Output of a DFT surrogate for real and hypothetical materials:

We ran ML-r2SCAN+rVV10 with HSE06 band edges on Cs₂S₃(110) with a Pd₃Sn(100) overlayer (remark: this method failed a lab check) and found that its electron barrier is 1.60 eV.